These calculated values have been blurred a little, so none is exact

Crystal, Space group, Case, Theory, Remark, Binding energy for E_F pinned at the conduction band's bottom [eV]
monoclinic HfO2, P21/c, "complex of a F_O substitution and an extra, interstitial N atom", approximate HSE06, F_O–N_i(-2) can rearrange into a lower defect; F_O–N_i can rearrange into a lower defect; N_i(-3) can rearrange into a lower defect; the host may rearrange around N_i(-3); N_i can rearrange into a lower defect, 1.18